# Predictions of a model fitted to DFT

With ML-r²SCAN+rVV10, we obtain for amorphous Sb<sub>43</sub>Te<sub>42</sub>Ge<sub>15</sub> (remark: a learned potential made the glass) a mass density of 5.86 g/cc.
With ML-r²SCAN+rVV10, we obtain for amorphous PbO-doped ZrO<sub>2</sub> (6 mol% PbO) (remark: a learned potential made the glass) a mass density of 5.71 g/cc.
With ML-r2SCAN, we obtain for amorphous Fe64Co26Si10 (remark: a learned potential made the glass) a mass density of 7.62 g/cc.
Calculations on amorphous Se<sub>80</sub>Sn<sub>20</sub> with ML-r²SCAN+rVV10 (remark: a learned potential made the glass) yield a mass density of 4.63 g/cc.
Calculations on amorphous ZrO<sub>2</sub>-GeO<sub>2</sub>-SiO<sub>2</sub> (16 mol% GeO<sub>2</sub> and 14 mol% SiO<sub>2</sub>, balance ZrO<sub>2</sub>) with ML-r²SCAN+rVV10 (remark: a learned potential made the glass) yield a mass density of 4.86 g/cc.
Calculations on amorphous MgO-Al<sub>2</sub>O<sub>3</sub>-P<sub>2</sub>O<sub>5</sub>-ZrO<sub>2</sub> (molar ratio 49:20.4:15.6:15) with ML-r²SCAN+rVV10 (remark: a learned potential made the glass) yield a mass density of 3.24 g/cc.
Calculations on amorphous Se<sub>41</sub>Sn<sub>31</sub>Te<sub>28</sub> with ML-r²SCAN+rVV10 (remark: a learned potential made the glass) yield a mass density of 5.44 g/cc.
Calculations on amorphous Te<sub>48</sub>Se<sub>38</sub>P<sub>12</sub>Ge<sub>2</sub> with ML-r²SCAN+rVV10 (remark: a learned potential made the glass) yield a mass density of 4.90 g/cc.